{"compound": "yttrium rhodium arsenide YRh₂As₂", "space_group": "R3̄m", "method": "ML-r2SCAN", "inverse volume compressibility [GPa]": 135}
{"compound": "Sr3TaSi2", "space_group": "Cmmm", "method": "ML-r2SCAN", "inverse volume compressibility [GPa]": 37}
{"compound": "HfNiRh2", "space_group": "P4/mmm", "method": "ML-r2SCAN", "inverse volume compressibility [GPa]": 220}
{"compound": "Sr₂Rh₂Zn₃ intermetallic", "space_group": "C2/m", "method": "ML-r2SCAN", "inverse volume compressibility [GPa]": 62}